Estimates, from a fitted model

# ML-estimated polycrystalline shear modulus [GPa]; ML-estimated elastic modulus [GPa]; ML-estimated bulk modulus [GPa]
Ti4ZnN3 [P63/mmc, no. 194]: 120, 298, 200
TeS2: 12, 30.1, 16
NaZnCl3: 8, 21.4, 18
LiSrF3: 47, 111, 79
Ta0.95V0.05Se2 [P63/mmc, no. 194]: 26, 67, 47
SiC1.017B0.003Os0.012: 180, 423, 210
Pt0.04V1.96Al20.2 [Fd-3m, no. 227]: 46, 124, 90
ordered TaSi0.5Sn0.5: 78, 209, 170
La0.743Fe3.46Co0.54Sb12 [Im-3]: 57, 138, 90
WOB: 190, 442, 300
KBaF3: 19, 49.2, 40
Ag2AsF7: 9, 23.5, 33
ScTi: 34, 90, 73
CeMg2: 19, 47.8, 38
Al2Fe: 90, 213, 130
Y2Se3 (yttrium(III) selenide): 26, 66, 55
KYb(RuP)4: 49, 125, 80
Co2Hf2O7: 110, 282, 220
TiMgGe2Sr5N8: 51, 128, 100
K5Sb3Si: 8, 21.3, 17
ZnKZr2Sb2: 34, 85, 55
Fe3C14Te2WO14: 12, 30.6, 22
LaSi6Sb6 [P6/mmm, no. 191]: 32, 82, 58
Si0.94B0.06: 61, 148, 100
Tb2ZnGe2: 59, 142, 90
Rb0.02Cs0.98CdF3: 28, 69, 59
La2GaCoO6: 76, 192, 180
As0.4Fe2P1.6H4O9 [P21/c, no. 14]: 32, 79, 59
Mn2.43Zn0.47Ca0.12Cr0.0594Al1.9206Si3O12: 100, 234, 180
Cr2GaP: 75, 188, 120
Cu(ClO3)2: 11, 29.1, 19
AlC4SbTi6: 120, 276, 160